ML-DFT (r2SCAN) gives InO6RhSb (P-31c) (remark: without LO-TO splitting) a highest-frequency Γ mode without LO–TO splitting of 698 cm⁻¹.
ML-r2SCAN with HSE06 band edges predicts that Li on the Mg site (Li_{Mg}) in As2MgSi (I-42d) (remark: further charges may be stable) has a (0/1−) level relative to the valence band maximum of 0.09 eV.
ML-r2SCAN with HSE06 band edges predicts that a Zn self-interstitial (Zn_{i}) in GeO3Zn (P212121) (in the growth that favours it most) (remark: further charges may be stable) has a formation energy with the Fermi level at midgap of 0.06 eV.
ML-r2SCAN+rVV10 gives C8Cu3Li4N7 (R3) a predicted electronic band gap of 2.56 eV.
ML-r2SCAN+rVV10 gives the (021) face of Ag6Cu2S2Te3 (Pm) a work function Φ of 5.30 eV.
ML-DFT (r2SCAN) predicts that the (10-2) face of CoPtTa4Te14 (C2/m) has a hydrogen adsorption energy calculated with the r²SCAN functional of 0.12 eV.
ML-r2SCAN+U+rVV10 predicts that O2Sc (Pbca) has a predicted electronic band gap of 3.87 eV.
ML-r2SCAN+rVV10 predicts that titanium nitride (100) (Fm-3m) covered by cobalt aluminide (110) (Pm-3m) (remark: this method failed a lab check) has a work of separation W_sep of 1.98 J/m².